{"formula": "V(110) on LaPO4(010) (monazite structure)", "xc": "ML-r2SCAN+rVV10 with HSE06 band edges", "electron barrier [eV]": 2.82}
{"formula": "interface between Nb (110) and scheelite-type LiYF4 (101)", "xc": "ML-r2SCAN+rVV10 with HSE06 band edges", "electron barrier [eV]": 3.39}
{"formula": "interface between Ni (111) and matlockite-type LaOBr (001)", "xc": "ML-r2SCAN+rVV10 with HSE06 band edges", "electron barrier [eV]": 1.44}
{"formula": "Na(110) on SiC(110) (zinc blende structure)", "xc": "ML-r2SCAN+rVV10 with HSE06 band edges", "electron barrier [eV]": 0.48}